Surrogate-model predictions

hexagonal MoC(10-10)/hexagonal Zr3Al3C5(0001) | ML-r²SCAN+rVV10 | work of separation W_sep 3.8 J/m2
rhombohedral Pt3Te4(0001)/SiO2(001) [I-42d] | ML-r²SCAN+rVV10 (remark: this method failed a lab check: work of separation) | work of separation W_sep 0.6 J/m2
face-centered cubic Al(100)/hexagonal PdTe(0001) | ML-r²SCAN+rVV10 | work of separation W_sep 3 J/m2
hexagonal Ti2AlC(0001)/rhombohedral Sr3P2O8(01-12) | ML-r²SCAN+rVV10 (remark: this method failed a lab check: work of separation) | work of separation W_sep 1.4 J/m2
hexagonal LaCu2(10-11)/cubic Laves phase YRh2(100) | ML-r²SCAN+rVV10 | work of separation W_sep 3 J/m2
tetragonal BaTiO3(100)/tetragonal BaCu2O2(001) | ML-r²SCAN+rVV10 | work of separation W_sep 2.6 J/m2
P-Ti3AlC(100)/cubic LaZn(110) | ML-r²SCAN+rVV10 | work of separation W_sep 2.6 J/m2
α-Co2Si(001)/face-centered cubic Pt(111) | ML-r²SCAN+rVV10 | work of separation W_sep 4.4 J/m2
orthorhombic Ta3S2(010)/rutile-type IrO2(101) | ML-r²SCAN+rVV10 | work of separation W_sep 0.5 J/m2
cubic HoTl(111)/hexagonal Hf2S(0001) | ML-r²SCAN+rVV10 | work of separation W_sep 2.7 J/m2
hcp Er(10-10)/hexagonal Tm(10-10) | ML-r²SCAN+rVV10 | work of separation W_sep 2.5 J/m2
hexagonal HfB2(11-20)/hexagonal Tm(10-10) | ML-r²SCAN+rVV10 | work of separation W_sep 4.5 J/m2
C49 ZrSi2(010)/cubic Cu3Au(100) | ML-r²SCAN+rVV10 | work of separation W_sep 4.3 J/m2
P42/mnm RuIn3(101) on R3m BaTiO3(11-20) | ML-r²SCAN+rVV10 | work of separation W_sep 0.9 J/m2
rhombohedral double perovskite Ba2BiSbO6(11-20)/orthorhombic LaYO3(100) | ML-r²SCAN+rVV10 | work of separation W_sep 2 J/m2
P63/mmc Sr(0001) on I41/amd WB(001) | ML-r²SCAN+rVV10 | work of separation W_sep 2.2 J/m2